Output of a DFT surrogate for materials that may not exist:

ML-DFT (r2SCAN) run on Nb2Al2Mo8N11 (R3m) finished: d ln μ/d ln V of the magnetic moment μ = 3.89
ML-DFT (r2SCAN) run on YFeIn5 (P4/mmm) finished: d ln μ/d ln V of the magnetic moment μ = 0.90